Estimated by a model fitted to DFT

NiMnSb(111) (F4̄3m)/FePt(101) (P4/mmm) stack / surrogate r²SCAN+rVV10 / W_sep: 3.5 J m-2
I4/mmm In(110) on P4/mbm V3B2(100) / surrogate r²SCAN+rVV10 / W_sep: 2.8 J m-2